Machine-learning estimates, not calculations

SrN2O6(110) on top of AlSb(110) by ML-estimated r²SCAN+rVV10 -> work of interfacial separation 0.53 J/m²
Fm-3m ZrN(100) on Pm-3m TmIn3(110) by ML-estimated r²SCAN+rVV10 -> work of interfacial separation 1.54 J/m²
Ti2O3(0001) on top of Pa(110) by ML-estimated r²SCAN+rVV10 -> work of interfacial separation 3.39 J/m²
Rh(100) on top of Ni2Si(001) by ML-estimated r²SCAN+rVV10 -> work of interfacial separation 4.83 J/m²
Cu(111) on top of CdF2(110) by ML-estimated r²SCAN+rVV10 (remark: this method failed a lab check: work of separation) -> work of interfacial separation 1.01 J/m²
Ir2Si(010) on top of LiB3O5(100) by ML-estimated r²SCAN+rVV10 (remark: this method failed a lab check: work of separation) -> work of interfacial separation 0.71 J/m²
C2/m Sr2Ru3O10(10-1) on I-42d CuAlSe2(110) by ML-estimated r²SCAN+rVV10 (remark: this method failed a lab check: work of separation) -> work of interfacial separation 1.46 J/m²
Zr(0001) on top of BeSiN2(100) by ML-estimated r²SCAN+rVV10 (remark: this method failed a lab check: work of separation) -> work of interfacial separation 3.45 J/m²